ML-estimated shear modulus of Ti3Si0.6Ge0.4C2 at 300 K: 125 GPa